Q: What does ML-r2SCAN give for CaLi3NaC18As (space group P3m1, #156)?
A: The ρ(300 K) is 6 μΩ-cm.

Task: estimate the ML-r2SCAN result for Ga8ZnAg2 (space group C2/m, #12) (remark: without LO-TO splitting).
Answer: highest optical phonon frequency at Γ 220 1/cm

Task: estimate the ML-r2SCAN+rVV10 result for SnTl4ZrS4I3 (space group P1, #1).
Answer: bulk modulus 21 GPa

Q: What does ML-r2SCAN give for Ga4IrNi3Sr2 (space group P-4m2, #115)?
A: The estimated electronic band gap is 0.0 eV.

Q: What does ML-HSE06 give for Mo2Y2O7 (space group Cmmm, #65)?
A: The estimated electronic band gap is 0.9 eV.

Task: estimate the ML-HSE06 result for Al4Sr3Ba3F24 (space group Ia-3d, #230).
Answer: clamped-ion dielectric permittivity ε(∞) 2.0

Q: What does ML-HSE06 give for Cr2Zn3Si3O12 (space group Ia-3d, #230)?
A: The estimated electronic band gap is 5.1 eV.

Task: estimate the ML-HSE06 result for (NH4)2Cu(C2O4)Br3·2H2O (space group P2_1/m, #11).
Answer: estimated electronic band gap 2.5 eV